{"formula": "amorphous W₀.₅₇Ti₀.₄₃O₂.₅₇", "xc": "ML-r²SCAN+rVV10", "remark": "a learned potential made the glass", "Young's modulus [GPa]": 53}
{"formula": "amorphous Si39La27Sr17Hf17 oxide", "xc": "ML-r²SCAN+rVV10", "remark": "a learned potential made the glass", "Young's modulus [GPa]": 78}
{"formula": "amorphous Ta₀.₇₈Ba₀.₂₂O₂.₁₇", "xc": "ML-r²SCAN+rVV10", "remark": "a learned potential made the glass", "Young's modulus [GPa]": 73}
{"formula": "amorphous Zn₀.₄₉W₀.₂₃Ge₀.₂₁In₀.₀₇O₁.₇", "xc": "ML-r²SCAN+rVV10", "remark": "a learned potential made the glass", "Young's modulus [GPa]": 66}
{"formula": "amorphous Y₀.₅La₀.₃₆B₀.₁₄Ox", "xc": "ML-r²SCAN+rVV10", "remark": "a learned potential made the glass", "Young's modulus [GPa]": 91}
{"formula": "amorphous Ge52Ti29Mo11La8 oxide", "xc": "ML-r²SCAN+rVV10", "remark": "a learned potential made the glass", "Young's modulus [GPa]": 64}
{"formula": "amorphous Si51Al35Zn14 oxide", "xc": "ML-r²SCAN+rVV10", "remark": "a learned potential made the glass", "Young's modulus [GPa]": 84}
{"formula": "amorphous Ag93Zr7 oxide", "xc": "ML-r²SCAN+rVV10", "remark": "a learned potential made the glass", "Young's modulus [GPa]": 60}